ML-r2SCAN predicts that PbClBO3F2 in P-62c has a modulus of rigidity (G) of 17 GPa. ML-r2SCAN predicts that Ti2CdO5 in P-1 has a modulus of rigidity (G) of 52 GPa.